# Approximate values from a learned model for possibly hypothetical materials (not calculations)

## Hf10Ti15Ni9Pd6 (P1, No. 1)
ML-r2SCAN+rVV10 results
modulus of elasticity in shear: 52 GPa

## PtRuRh2 (P4/mmm, No. 123)
ML-DFT-r2SCAN results
modulus of elasticity in shear: 160 GPa

## Sc3Zn3IrPt (Imm2, No. 44)
ML-DFT-r2SCAN results
modulus of elasticity in shear: 43.9 GPa

## ordered Ta5Se0.5S1.5 (P4mm, No. 99)
ML-DFT-r2SCAN results
modulus of elasticity in shear: 53 GPa

## Sr2PtHfO6 (P2, No. 3)
ML-DFT-r2SCAN results
modulus of elasticity in shear: 75 GPa

## TbErAu3 (Pbam, No. 55)
ML-r2SCAN+rVV10 results
modulus of elasticity in shear: 31.5 GPa

## V3AlH3 (Pm-3n, No. 223)
ML-DFT-r2SCAN results
modulus of elasticity in shear: 90 GPa

## Sm4Co17B3 (P21212)
ML-DFT-r2SCAN results
modulus of elasticity in shear: 57 GPa